A fitted model's guesses for materials that may not exist (not first-principles results).

Crystal & Space group & Theory & L* (CIELAB colour) \\
\hline
Hf3Ta2Tc5Ni3Ge5 & Pnma, orthorhombic & ML-DFT-r2SCAN & 77.7 \\
Y4In2Ni9Pt9 & Immm, orthorhombic & ML-DFT-r2SCAN & 80.7 \\